According to ML-DFT-r2SCAN, Sr3ScNbZn4Au2 (space group P63mc) has a figure of merit ρλ along the optimal transport axis of 23.0 ×10⁻¹⁶ Ω m².

According to ML-DFT-r2SCAN, Y3TiPt12 (space group P4/mmm, No. 123) has a figure of merit ρλ along the optimal transport axis of 13.9 ×10⁻¹⁶ Ω m².

At the ML-DFT-r2SCAN level, Zn6InGa3Au2 (space group Imm2, No. 44) shows a figure of merit ρλ along the optimal transport axis of 10.4 ×10⁻¹⁶ Ω m².

At the ML-DFT-r2SCAN level, In2PtS (space group Cmcm, No. 63) shows a figure of merit ρλ along the optimal transport axis of 17.3 ×10⁻¹⁶ Ω m².

According to ML-DFT-r2SCAN, TiCr2Ir3 (space group Cmmm, No. 65) has a figure of merit ρλ along the optimal transport axis of 11.0 ×10⁻¹⁶ Ω m².

At the ML-DFT-r2SCAN level, Zr7Ni8AlAs8 (space group P-42m, No. 111) shows a figure of merit ρλ along the optimal transport axis of 23.8 ×10⁻¹⁶ Ω m².

At the ML-DFT-r2SCAN level, SrIr3Al4 (space group P4/mmm, No. 123) shows a figure of merit ρλ along the optimal transport axis of 12.9 ×10⁻¹⁶ Ω m².

According to ML-DFT-r2SCAN, YPd2In5 (space group Immm, No. 71) has a figure of merit ρλ along the optimal transport axis of 14.9 ×10⁻¹⁶ Ω m².

According to ML-DFT-r2SCAN, Y3Nb4 (space group Cmcm, No. 63) has a figure of merit ρλ along the optimal transport axis of 13.4 ×10⁻¹⁶ Ω m².

According to ML-DFT-r2SCAN, Sc4Fe2Al (space group R-3m, No. 166) has a figure of merit ρλ along the optimal transport axis of 19.3 ×10⁻¹⁶ Ω m².

At the ML-DFT-r2SCAN level, Nb4TeN2P (space group P-6m2, No. 187) shows a figure of merit ρλ along the optimal transport axis of 12.1 ×10⁻¹⁶ Ω m².

At the ML-DFT-r2SCAN level, Ca8Ni2C (space group C2/m, No. 12) shows a figure of merit ρλ along the optimal transport axis of 24.2 ×10⁻¹⁶ Ω m².

According to ML-DFT-r2SCAN, La3Ir2Sn4 (space group C2/m, No. 12) has a figure of merit ρλ along the optimal transport axis of 22.4 ×10⁻¹⁶ Ω m².

At the ML-DFT-r2SCAN level, Y2Ga9NiRh (space group Cmcm) shows a figure of merit ρλ along the optimal transport axis of 13.2 ×10⁻¹⁶ Ω m².

At the ML-r2SCAN+rVV10 level, Y2AuS3 (space group Immm, No. 71) shows a figure of merit ρλ along the optimal transport axis of 16.4 ×10⁻¹⁶ Ω m².

According to ML-DFT-r2SCAN, Ca6MgCd2 (space group Immm, No. 71) has a figure of merit ρλ along the optimal transport axis of 21.1 ×10⁻¹⁶ Ω m².

At the ML-DFT-r2SCAN level, Ba2NiAuGe (space group P4/nmm) shows a figure of merit ρλ along the optimal transport axis of 17.7 ×10⁻¹⁶ Ω m².

At the ML-DFT-r2SCAN level, LaCu4Ga (space group P-6m2) shows a figure of merit ρλ along the optimal transport axis of 9.7 ×10⁻¹⁶ Ω m².

At the ML-DFT-r2SCAN level, MgCrON (space group P4/mmm, No. 123) shows a figure of merit ρλ along the optimal transport axis of 36.0 ×10⁻¹⁶ Ω m².

According to ML-DFT-r2SCAN, Nb2RuIn (space group P4/mmm) has a figure of merit ρλ along the optimal transport axis of 9.4 ×10⁻¹⁶ Ω m².

According to ML-r2SCAN+rVV10, Pd2SiTe4 (space group I-42m, No. 121) has a figure of merit ρλ along the optimal transport axis of 27.9 ×10⁻¹⁶ Ω m².

According to ML-DFT-r2SCAN, HfGa2Al6 (space group Pmm2, No. 25) has a figure of merit ρλ along the optimal transport axis of 10.5 ×10⁻¹⁶ Ω m².

According to ML-DFT-r2SCAN, Sc7Er2 (space group P-31m, No. 162) has a figure of merit ρλ along the optimal transport axis of 19.2 ×10⁻¹⁶ Ω m².

According to ML-DFT-r2SCAN, Ac4Al2Co3Rh3 (space group Cmmm, No. 65) has a figure of merit ρλ along the optimal transport axis of 26.1 ×10⁻¹⁶ Ω m².